ZnMnO3 (C2/c)
functional: ML-r2SCAN+U
bulk modulus B: 167 GPa

Rh(001) on TiN(001) (rock salt structure)
functional: ML-r2SCAN+rVV10
interlayer distance at the interface: 2.04 angstrom

Pd(111) on top of Y2Si2O7(111)
functional: ML-r2SCAN+rVV10
remark: this method failed a lab check
contact angle (CA): 119 degrees

FePdGa4 (P2/m, No. 10)
functional: ML-DFT (r2SCAN)
second-order elastic constant C12: 71 GPa

YCu3Ni4O12 (Im-3, No. 204)
functional: ML-r2SCAN+U
total magnetic moment per atom: 0.195 Bohr magnetons per atom

Ca5TiSn6 (C2/m, No. 12)
functional: ML-r2SCAN+rVV10
imaginary part of the interband dielectric function at 1 eV: 25.5

La3Sc6Nb4Pd3Ru (Pmmm, No. 47)
functional: ML-DFT (r2SCAN)
lowest plasmon energy: 11.7 eV

In6SnGe2Se3 (R-3m, No. 166)
functional: ML-r2SCAN+rVV10
D(EF): 0.252 per eV per atom

Ba2RuPdCu6 (Fm-3m)
functional: ML-DFT (r2SCAN)
absorption cross section per unit volume of a small sphere in water from 700 to 1350 nm: 5.69 μm²/μm³

Ba4Cu3Sb4Ru9O20 (P-1)
functional: ML-DFT (r2SCAN)
V/N: 14.4 Å³/atom

CaZn3Al2 (P6/mmm, No. 191)
functional: ML-DFT (r2SCAN)
universal elastic anisotropy (AU): 0.189

CoAlO2(OH)2 (Pm)
functional: ML-r2SCAN+rVV10
V/N: 7.64 Å³/atom